Machine-learning estimates, not calculations

Task: estimate the ML-HSE06 result for the Cl_C-S_C complex in 3C-SiC (remark: shallow levels aren't counted).
Answer: energy of the +2/+1 transition below the conduction band bottom 0.28 eV

Q: What does ML-HSE06 give for In on Ga's site next to Li on Ga's site in zinc-blende GaAs [F-43m] (remark: shallow levels aren't counted)?
A: The energy of the 0/-1 transition above the valence band top is 0.09 eV.

Task: estimate the ML-predicted HSE06 result for one As atom in place of a host N atom as a nearest neighbour of one F atom in an interstitial position in wurtzite GaN [P63mc] (remark: shallow levels aren't counted).
Answer: (+3/+2) level measured from the valence band maximum 0.26 eV

Q: What does ML-predicted r2SCAN give for interstitial Ni in the +1 charge state in monoclinic HfO2?
A: The rate-limiting migration barrier is 2.7 eV.